BePtF6 [#148]; ML-r²SCAN; static dielectric constant ε0 4.56
NiSc2HfO6 [#146]; ML-r2SCAN+U and HSE06; static dielectric constant ε0 15.9
Al7InSi7As8O46 [#14]; ML-r²SCAN; static dielectric constant ε0 8.3
LuV3SiAgNO10 [#14]; ML-r2SCAN and HSE06; static dielectric constant ε0 10.3
K4HF3 [#221]; ML-r²SCAN; static dielectric constant ε0 6.6
BeZnSi2As4 [#7]; ML-r²SCAN; static dielectric constant ε0 11.6
CrPb2F6 [#2]; ML-r2SCAN+U+rVV10 and HSE06; static dielectric constant ε0 20.0
AlCr2GeO6 [R3]; ML-r2SCAN+U and HSE06; static dielectric constant ε0 11.5
NiSeO4·F2O [#15]; ML-r2SCAN+U and HSE06; static dielectric constant ε0 4.96
Li6Pb3P4S16 [#160]; ML-r²SCAN; static dielectric constant ε0 17.9
tellurium disulfide (TeS2) [#109]; ML-HSE06; static dielectric constant ε0 13.5
FeTlF6 [#148]; ML-r2SCAN+U and HSE06; static dielectric constant ε0 8.5
LiAgGa2O4 [#72]; ML-r²SCAN; static dielectric constant ε0 10.2
BaGeTeO6 [#149]; ML-r²SCAN; static dielectric constant ε0 9.5
MgAl4S7 [#5]; ML-HSEsol; static dielectric constant ε0 6.8
AgMn3F8 [#2]; ML-r2SCAN+U and HSE06; static dielectric constant ε0 8.0